- interface between crystalline Zr3AlC4 and a-Al2O3, with 2 O/nm² at the interface: ML-DFT-r2SCAN (remark: a learned potential made the glass; this method failed a lab check) eWF 3.4 eV
- interface between largely disordered Ni3Hf and a-ZrO2: ML-DFT-r2SCAN (remark: a learned potential made the glass; this method failed a lab check) eWF 3.8 eV
- interface between largely disordered Y3Pt and a-Al2O3, with 7 O/nm² at the interface: ML-DFT-r2SCAN (remark: a learned potential made the glass; this method failed a lab check) eWF 3.2 eV
- interface between Pb3Zn and a-HfSiO4: ML-DFT-r2SCAN (remark: a learned potential made the glass; this method failed a lab check) eWF 4.2 eV
- interface between crystalline Zr3ScC4 and a-HfSiO4: ML-DFT-r2SCAN (remark: a learned potential made the glass; this method failed a lab check) eWF 3.8 eV
- interface between Mg3W and a-Al2O3: ML-DFT-r2SCAN (remark: a learned potential made the glass; this method failed a lab check) eWF 3.4 eV
- interface between crystalline Zr3MoC4 and a-ZrO2: ML-DFT-r2SCAN (remark: a learned potential made the glass; this method failed a lab check) eWF 4.0 eV
- largely disordered Pt3Sr on amorphous Al2O3: ML-DFT-r2SCAN (remark: a learned potential made the glass; this method failed a lab check) eWF 4.1 eV
- interface between CaSc and a-ZrO2: ML-DFT-r2SCAN (remark: a learned potential made the glass; this method failed a lab check) eWF 3.5 eV
- crystalline Mo3TiN4 on amorphous ZrO2: ML-DFT-r2SCAN (remark: a learned potential made the glass; this method failed a lab check) eWF 3.8 eV
- interface between largely disordered ReTl and a-HfO2, with 4.5 O/nm² at the interface: ML-DFT-r2SCAN (remark: a learned potential made the glass; this method failed a lab check) eWF 4.7 eV
- interface between largely disordered CuSr and a-ZrO2: ML-DFT-r2SCAN (remark: a learned potential made the glass; this method failed a lab check) eWF 3.5 eV
- interface between crystalline Ti3TaC4 and a-SiO2: ML-DFT-r2SCAN (remark: a learned potential made the glass; this method failed a lab check) eWF 4.2 eV
- interface between Fe3Pt and a-ZrO2: ML-DFT-r2SCAN (remark: a learned potential made the glass; this method failed a lab check) eWF 4.5 eV
- Si3Hf on amorphous HfO2: ML-DFT-r2SCAN (remark: a learned potential made the glass; this method failed a lab check) eWF 3.8 eV
- interface between crystalline IrZn and a-Al2O3, with 7 O/nm² at the interface: ML-DFT-r2SCAN (remark: a learned potential made the glass; this method failed a lab check) eWF 5.5 eV
- interface between NbTa and a-ZrO2, with 4.5 O/nm² at the interface: ML-DFT-r2SCAN (remark: a learned potential made the glass; this method failed a lab check) eWF 3.9 eV
- interface between La3Si and a-HfSiO4: ML-DFT-r2SCAN (remark: a learned potential made the glass; this method failed a lab check) eWF 3.7 eV
- interface between LaTc and a-HfO2: ML-DFT-r2SCAN (remark: a learned potential made the glass; this method failed a lab check) eWF 3.3 eV
- interface between crystalline Ti3Au and a-ZrO2, with 2 O/nm² at the interface: ML-DFT-r2SCAN (remark: a learned potential made the glass; this method failed a lab check) eWF 3.6 eV
- interface between CdSr and a-HfO2: ML-DFT-r2SCAN (remark: a learned potential made the glass; this method failed a lab check) eWF 3.2 eV
- interface between Lu3Nb and a-SiO2: ML-DFT-r2SCAN (remark: a learned potential made the glass; this method failed a lab check) eWF 3.3 eV
- interface between largely disordered BeIr and a-HfO2, with 2 O/nm² at the interface: ML-DFT-r2SCAN (remark: a learned potential made the glass; this method failed a lab check) eWF 4.5 eV
- interface between Cu3Hf and a-Al2O3: ML-DFT-r2SCAN (remark: a learned potential made the glass; this method failed a lab check) eWF 3.9 eV
- interface between Pb3Cr and a-ZrO2: ML-DFT-r2SCAN (remark: a learned potential made the glass; this method failed a lab check) eWF 4.1 eV
- Pd on amorphous Al2O3: ML-DFT-r2SCAN (remark: a learned potential made the glass; this method failed a lab check) eWF 5.1 eV
- interface between NbTa and a-HfO2: ML-DFT-r2SCAN (remark: a learned potential made the glass; this method failed a lab check) eWF 3.7 eV
- interface between largely disordered AuLa and a-Al2O3: ML-DFT-r2SCAN (remark: a learned potential made the glass; this method failed a lab check) eWF 3.4 eV
- interface between crystalline Ta3AlN4 and a-ZrO2: ML-DFT-r2SCAN (remark: a learned potential made the glass; this method failed a lab check) eWF 3.9 eV
- interface between largely disordered La3Ni and a-HfSiO4: ML-DFT-r2SCAN (remark: a learned potential made the glass; this method failed a lab check) eWF 3.6 eV
- interface between crystalline Re3W and a-Al2O3: ML-DFT-r2SCAN (remark: a learned potential made the glass; this method failed a lab check) eWF 4.6 eV
- interface between NiRu and a-ZrO2, with 7 O/nm² at the interface: ML-DFT-r2SCAN (remark: a learned potential made the glass; this method failed a lab check) eWF 5.3 eV